Calculated results with some random noise added

formula, symmetry, system, theory, remark, result
θ-Al2O3, C2/m, nearest-neighbor pair of a missing aluminum atom and nitrogen at an oxygen site, approximate HSE06, N_O–v_Al(+2) can rearrange into a lower defect; N_O–v_Al can rearrange into a lower defect, location of ε(+3/+2) above the valence band edge 1.68 eV
silicon, -, As substituting for Si next to Zn replacing a Si atom, approximate HSE06, -, 0/-1 ionization level above the VBM -0.04 eV
4H-SiC, -, V_Si-O_i pair, approximate HSE06, v_Si–O_i(0) can rearrange into a lower defect; v_Si–O_i can rearrange into a lower defect; v_Si can rearrange into a lower defect, energy released by the reaction v_Si(0) + O_i(0) → v_Si–O_i(0) 3.22 eV
monoclinic HfO2, -, substitutional Mg on the Hf site adjacent to Sr substituting for Hf, approximate HSE06, the host may rearrange around Mg_Hf–Sr_Hf(-2); Mg_Hf–Sr_Hf(-4) may not be converged, -2/-4 thermodynamic level below the CBM 3.76 eV
BN, F-43m, C on the N site paired with a vacancy on the N site, approximate HSE06, C_N–v_N can rearrange into a lower defect, position of the +1/0 level above the VBM 1.46 eV
wurtzite GaN, P63mc, nearest-neighbour configuration of the P_N substitutional defect and As occupying one N site, approximate HSE06, -, ε(+2/+1) above the valence band maximum 0.83 eV
rutile GeO2, -, Ge monovacancy next to a vacancy on the O sublattice, approximate HSE06, v_Ge–v_O(+2) can rearrange into a lower defect; the host may rearrange around v_Ge–v_O(+2); a lower state of v_Ge–v_O(+2) may be missing; the host may rearrange around v_Ge–v_O(+1); v_Ge–v_O can rearrange into a lower defect, +2/+1 charge-state transition energy above the VBM 0.98 eV
rock-salt MgO, -, vacant Mg site paired with F at a site normally held by O at nearest-neighbour distance, approximate HSE06, -, +2/+1 charge-state transition energy above the VBM -0.05 eV
β-Ga2O3, -, C on O's site next to Si on Ga's site, approximate HSE06, C_O–Si_Ga(+5) may not be converged, Fermi-level-dependent binding energy at mid-gap -0.75 eV
bulk 2H-MoS2, -, Nb_Mo substitution paired with a vacant S site, approximate HSE06, -, charge-neutral pair binding energy 0.11 eV
"Hf0.5Zr0.5O2 in hafnia's polar orthorhombic form, with Hf and Zr in alternate (001) planes", -, W occupying one Hf site adjacent to the C-on-O substitution, approximate HSE06, -, binding energy (positive if they attract) (between neutral defects) 3.04 eV
α-quartz SiO2, P3221, V_O-V_Si complex, approximate HSE06, -, neutral-state association energy 4.86 eV
m-ZrO2, -, Si_Zr-Si_Zr pair, approximate HSE06, -, binding energy (positive if they attract) (Si_Zr(0) + Si_Zr(+1) → Si_Zr–Si_Zr(+1)) 1.17 eV
cubic Y2O3, Ia-3, silicon atom occupying an yttrium site next to a hydrogen atom at an interstitial site, approximate HSE06, -, neutral-state association energy 2.81 eV
zinc-blende GaAs, F-43m, N substituting for As as a nearest neighbour of one Si atom in place of a host Ga atom, approximate HSE06, -, energy released by the reaction N_As(0) + Si_Ga(+1) + 2 e⁻ → N_As–Si_Ga(-1) 0.38 eV